Calculated results with some random noise added

When a tantalum dopant on a hafnium site neighboring a zirconium dopant on a hafnium site in monoclinic hafnium oxide is calculated with approximate HSE06 hybrid DFT, the acceptor ionization energy (-1/0) is 5.29 eV.

We ran approximate HSE06 hybrid DFT on a vacancy on the silicon sublattice neighboring an interstitial oxygen atom in β-silicon nitride (remark: v_Si–O_i(-4) may not be converged; v_Si–O_i can rearrange into a lower defect) and found that its (-4/-3) level relative to the valence band maximum is 3.14 eV.